Estimated by a model fitted to DFT

In2O3 (Ia-3), W migration by the vacancy mechanism, bixbyite, on In's site, paired with a vacancy of In, charge 0 by surrogate r2SCAN -> long-range migration barrier 3.31 eV
cuprite Cu2O, complex of a hafnium atom occupying a copper site and a Ni_i interstitial by ML-HSE06 -> binding energy (positive if they attract) (between neutral defects) 0.44 eV
α-GaN, Y_Ga-Ga_i complex by ML-HSE06 (remark: shallow levels aren't counted) -> location of ε(+1/-1) above the valence band edge 3.1 eV
Al2O3 (R-3c), Na migration by the vacancy mechanism, corundum, on Al's site, paired with a vacancy of Al, charge -5 by ML-estimated HSE06 -> migration barrier 2.44 eV